| crystal | space group | method | mean electron mass [electron masses] |
|---|---|---|---|
| BaMnSe₂ | P2₁/c | ML-r²SCAN+rVV10 | 1.13 |
| CaCoF₅ | C2/c | ML-r²SCAN+U | 28 |
| CsNaSiS₃ | C2/c | ML-DFT (r2SCAN) | 1.05 |
| Si₁₀H₁₂F₆NO₂P | P1̄ | ML-r²SCAN+rVV10 | 2.47 |